## HfSi2/Ge(111) contact
ML-DFT (r2SCAN) results
areal energy density of the interface: 0.72 J/m2

## Ta2C/SiGe(100) contact
ML-DFT (r2SCAN) results
areal energy density of the interface: 1.34 J/m2

## ErS on Ge(110)
ML-DFT (r2SCAN) results
areal energy density of the interface: 0.53 J/m2

## LaIr5/CdZnTe2(110) contact
ML-DFT (r2SCAN) results
areal energy density of the interface: -0.37 J/m2

## Nb3Rh on AlSb(110)
ML-DFT (r2SCAN) results
areal energy density of the interface: 0.63 J/m2

## YCu5/SiGe(100) contact
ML-DFT (r2SCAN) results
areal energy density of the interface: 0.23 J/m2

## WIr3/GaP(110) contact
ML-DFT (r2SCAN) results
areal energy density of the interface: 1.24 J/m2

## Nb4N5/AlP(110) contact
ML-DFT (r2SCAN) results
areal energy density of the interface: 1.59 J/m2

## YRh2/GaN(0001) contact
ML-DFT (r2SCAN) results
areal energy density of the interface: 0.97 J/m2

## Ta2Co on 6H-SiC(0001)
ML-DFT (r2SCAN) results
areal energy density of the interface: 1.73 J/m2

## AuAl2 on GaN(000-1)
ML-DFT (r2SCAN) results
areal energy density of the interface: 0.97 J/m2

## La5Si3 on AlN(000-1)
ML-DFT (r2SCAN) results
areal energy density of the interface: 1.44 J/m2

## Mg/Ga2AsSb(110) contact
ML-DFT (r2SCAN) results
areal energy density of the interface: -0.14 J/m2

## ScAs/F-terminated diamond(110) contact
ML-DFT (r2SCAN) results
areal energy density of the interface: -4.27 J/m2

## ZrGe2/SiGe(110) contact
ML-DFT (r2SCAN) results
areal energy density of the interface: 1.07 J/m2

## PtSn2/ZnSe(001) contact
ML-DFT (r2SCAN) results
areal energy density of the interface: 0.79 J/m2